Calculated results with some random noise added

Formula & Case & Theory & Remark & Result \\
\hline
monoclinic HfO2 & Ba on Hf's site next to F on O's site & approximate HSE06 & - & -1/-3 thermodynamic level (from VBM) 4.87 eV \\
α-Al2O3 & C on O's site next to F on O's site & approximate HSE06 & C_O–F_O(+7) has rearranged away from the named sites; C_O–F_O(+7) may not be converged; C_O(+6) may not be converged & binding energy for C_O(+6) + F_O(+1) → C_O–F_O(+7) -2.04 eV \\